ML-r2SCAN+rVV10 gives manganese tungsten oxide (Mn2WO5) (P21/c) a transverse sound speed of 2.7 km/s.
ML-r2SCAN meta-GGA gives Hf8ZnCu3 (P4/mmm) a cohesive energy with spin-orbit coupling of 5.3 eV/atom.